Estimates, from a fitted model

For each compound: ML-estimated hardness [GPa]; ML-estimated bulk modulus K [GPa]; ML-estimated Debye θ [K]; ML-estimated average volume per atom [Å³ per atom]; ML-estimated coefficient of linear thermal expansion [ppm/K]
orthorhombic ZnTeO4 (Pnma), 7.0 138 450 11.42 8.0
Na9Ho2Ta3Sn2O19, 5.0 88 410 13.03 14.3
Mg3In4, 1.61 44.2 220 23.9 23.0
NiCuCoFeVAl5, 5.7 143 490 12.93 12.4
SBr6, 0.53 8.6 120 32.1 38.6
MgB1.72C0.28, 16.2 142 980 9.62 7.1
CoGe2 (cobalt digermanide), 6.7 143 400 14.39 14.5
PSb2O5, 3.31 28.5 280 15.36 15.7
YbBPt3, 5.9 194 220 14.89 9.7
SrB2C2, 6.8 99 660 11.67 10.6
La0.02Gd0.98, 0.64 37.5 180 33.4 11.7
SnZnGe6As6, 4.22 52 290 23.0 10.1
Mg2SiHg2Se6, 1.84 40.8 190 25.2 8.6
Ti5Ga0.41Ge2.59, 9.5 131 460 16.16 11.2
Ti6V7S11C3, 4.92 109 480 14.07 11.3
Ca0.5Yb0.5Al3Pd2, 8.0 113 340 17.32 12.8